# Machine-learning estimates (not calculations)

[ML-r2SCAN] Ag6Al3BZn2 in P4/mmm: reflectance at 450 nm = 67.5 %
[ML-r2SCAN] InPd3Sb in P2_1/m: reflectance at 450 nm = 50.5 %
[ML-r2SCAN] AlIrMg in P4_2/mmc: reflectance at 450 nm = 40.5 %
[ML-r2SCAN] AuHfZn2 in Cmcm: reflectance at 450 nm = 51.1 %
[ML-r2SCAN] Ag6AsGa3Mg5Pd6 in P4/mmm: reflectance at 450 nm = 50.5 %
[ML-r2SCAN+rVV10] Bi2Ca3Co4Mn3 in P4/mmm: reflectance at 450 nm = 46.9 %
[ML-r2SCAN+rVV10] Sr2Te in R-3m: reflectance at 450 nm = 17.1 %
[ML-r2SCAN] LaRu2SiP in I4mm: reflectance at 450 nm = 41.5 %
[ML-r2SCAN] CaLa3Co in Pm-3m: reflectance at 450 nm = 55.8 %
[ML-r2SCAN] P4Pd4Ti5 in I4/m: reflectance at 450 nm = 47.4 %
[ML-r2SCAN] ScTiFe2Si2 in C2/m: reflectance at 450 nm = 48.7 %
[ML-r2SCAN] Hf4NiRh in I422: reflectance at 450 nm = 52.9 %
[ML-r2SCAN] GeHoMn in P4/nmm: reflectance at 450 nm = 44.8 %
[ML-r2SCAN+rVV10] La3Pt2SbTe in P-62m: reflectance at 450 nm = 39.9 %
[ML-r2SCAN] As2N2ScTa3 in P3m1: reflectance at 450 nm = 49.6 %
[ML-r2SCAN] Al4AuGa in Cmce: reflectance at 450 nm = 74.0 %
[ML-r2SCAN] In3Pt22Sr6 in Cmmm: reflectance at 450 nm = 56.1 %
[ML-r2SCAN] CuGa4La in Cmcm: reflectance at 450 nm = 65.2 %
[ML-r2SCAN] Hf5Ru4Ta in P4/mmm: reflectance at 450 nm = 46.9 %
[ML-r2SCAN] Ca4La12TiMn3Zn2 in C2/m: reflectance at 450 nm = 56.8 %
[ML-r2SCAN] NiScGe2 in P-3m1: reflectance at 450 nm = 47.8 %
[ML-r2SCAN+rVV10] Dy3MgS4 in Cmmm: reflectance at 450 nm = 22.1 %
[ML-r2SCAN] Nb2ScTc2 in R-3m: reflectance at 450 nm = 57.6 %
[ML-r2SCAN] CeFeRh3 in Pm-3m: reflectance at 450 nm = 59.3 %
[ML-r2SCAN] Co2GePSr in I4mm: reflectance at 450 nm = 36.7 %
[ML-r2SCAN] AuPtZr2 in P2_1/m: reflectance at 450 nm = 43.7 %
[ML-r2SCAN+rVV10] CuGeTe2 in R-3m: reflectance at 450 nm = 64.1 %
[ML-r2SCAN] CuGa2Pd4Y in R-3m: reflectance at 450 nm = 45.9 %
[ML-r2SCAN] Er3N6W2 in I4/mmm: reflectance at 450 nm = 27.1 %
[ML-r2SCAN] CoO2Sn in I-42d: reflectance at 450 nm = 23.8 %
[ML-r2SCAN] Al3Ga2Ni3 in Pmmm: reflectance at 450 nm = 50.1 %
[ML-r2SCAN] PdCo2B in Cmcm: reflectance at 450 nm = 54.6 %